Calculated results with some random noise added

{"compound": "polar orthorhombic HfO2", "system": "Y on Hf's site", "method": "approximate HSE06", "transition level for 0/-1 relative to the VBM [eV]": 0.87}
{"compound": "ZB InP", "system": "In vacancy beside a C_P substitution", "method": "approximate HSE06", "remark": "C_P–v_In(+1) can rearrange into a lower defect; C_P–v_In can rearrange into a lower defect; v_In(0) can rearrange into a lower defect; the host may rearrange around v_In(0); v_In can rearrange into a lower defect", "binding energy (positive if they attract) (C_P(-1) + v_In(0) + 2 h⁺ → C_P–v_In(+1)) [eV]": 1.92}
{"compound": "cubic BN", "system": "Mg on the B site paired with the B vacancy", "method": "approximate HSE06", "remark": "Mg_B–v_B can rearrange into a lower defect", "pair binding energy at total charge -3 [eV]": -0.36}
{"compound": "Al2O3", "space_group": "C2/m", "system": "P in interstitial configuration [-1], θ-phase", "method": "approximate HSE06", "remark": "The lowest form's or the saddle's largest moves, in the smaller cell and then in HSE06, add up to over 0.8 Å, so HSE06's value is less sure", "migration enthalpy (along [0 1 0]) [eV]": 0.63}
{"compound": "alpha-Ge", "system": "nearest-neighbor pair of a germanium vacancy and antimony on the germanium site", "method": "approximate HSE06", "binding energy for Sb_Ge(+1) + v_Ge(-3) → Sb_Ge–v_Ge(-2) [eV]": 1.67}
{"compound": "crystalline InGaZnO4, with Ga and Zn ordered in rows", "system": "Li on Zn's site next to Zn on Ga's site", "method": "approximate HSE06", "binding energy with pair and constituents neutral [eV]": -0.33}
{"compound": "wurtzite AlN", "system": "Si on Al's site next to interstitial N", "method": "approximate HSE06", "transition level above valence band (+1/0) [eV]": 2.2}
{"compound": "orthorhombic NiSi", "system": "Sn_Ni bound to a nearest-neighbour Ni vacancy", "method": "approximate r2SCAN", "diffusion barrier (along [0 1 0]) [eV]": 2.43}
{"compound": "Hf0.5Zr0.5O2 in hafnia's polar orthorhombic form, with Hf and Zr in alternate (001) planes", "system": "Al on Hf's site next to La on Zr's site", "method": "approximate HSE06", "remark": "Al_Hf–La_Zr can rearrange into a lower defect", "charge-conserving binding energy for Al_Hf(-1) + La_Zr(-1) → Al_Hf–La_Zr(-2) [eV]": 0.26}
{"compound": "HfSiO4", "system": "N on O moving with a neighbouring V_O in the +1 charge state, zircon-type", "method": "approximate HSE06", "remark": "In r2SCAN a form with the empty site further from the guest, or the host further rearranged, lies up to 0.4 eV below the lowest compact form", "migration barrier (along [1 0 0]) [eV]": 2.48}
{"compound": "Si2N2O", "space_group": "Cmc21", "system": "complex of B at a Si site and a missing O atom", "method": "approximate HSE06", "binding energy (positive if they attract) (B_Si(-1) + v_O(0) → B_Si–v_O(-1)) [eV]": 0.02}
{"compound": "alpha-quartz SiO2", "space_group": "P3221", "system": "nearest-neighbor pair of a V_Si vacancy and substitutional zirconium on the silicon sublattice", "method": "approximate HSE06", "remark": "Zr_Si–v_Si can rearrange into a lower defect", "defect-pair binding energy for Zr_Si(0) + v_Si(0) → Zr_Si–v_Si(0) [eV]": 2.56}
{"compound": "wurtzite GaN", "system": "one Sn atom in place of a host Ga atom directly beside O at a site normally held by N", "method": "approximate HSE06", "binding energy (positive if they attract) (Fermi level at the valence band's top) [eV]": -0.46}
{"compound": "wurtzite ZnO", "space_group": "P63mc", "system": "Ag on Zn's site next to Na on Zn's site", "method": "approximate HSE06", "remark": "a level of Na_Zn may be missing", "binding energy (positive if they attract) (between neutral defects) [eV]": 0.8}
{"compound": "cubic BAs", "space_group": "F-43m", "system": "Si_As substitutional defect and the Si-on-B substitution on neighbouring sites", "method": "approximate HSE06", "binding energy of the 0 complex [eV]": 1.12}
{"compound": "4H-SiC", "space_group": "P63mc", "system": "one Si atom in place of a host C atom and one O atom in an interstitial position on neighbouring sites", "method": "approximate HSE06", "remark": "the host may rearrange around Si_C–O_i(+4); Si_C–O_i(+4) may not be converged", "transition level for +4/+2 relative to the VBM [eV]": 0.25}